{"formula": "Hf25.4Nb6.8O67.8 glass", "xc": "ML-r²SCAN+rVV10", "remark": "a learned potential made the glass", "formation energy [eV per atom]": -3.54}